ML-LDA gives a (010)-oriented surface of Ca3Cu2Ga3 [Cmcm] a γ_surf of 0.72 J/m².